Estimated by a model fitted to DFT

ML-predicted HSE06 hybrid DFT predicts that Pt migration by the interstitial mechanism in ZrSiO4 (I41/amd) (zircon-type, charge +2) has a migration barrier of 1.11 eV.
estimated r2SCAN meta-GGA predicts that oxygen-vacancy-assisted migration of oxygen-site selenium in monoclinic HfO₂ (charge state +2) has a migration barrier of 2.62 eV.
surrogate HSE06 hybrid DFT gives interstitial hydrogen (Hᵢ) diffusion in rutile SnO₂ (charge state -1) a migration barrier of 0.72 eV.
ML-predicted HSE06 hybrid DFT predicts that interstitial sodium (Naᵢ) diffusion in bixbyite Y₂O₃ (charge state +1) has a migration barrier of 1.33 eV.